Calculated results with some random noise added

At the approximate HSE06 level, Ba on Hf's site next to Zr on Hf's site in monoclinic HfO2 (P21/c) (remark: the host may rearrange around Ba_Hf–Zr_Hf(0)) shows a trap level Et − Ev (0/2−) of 1.61 eV.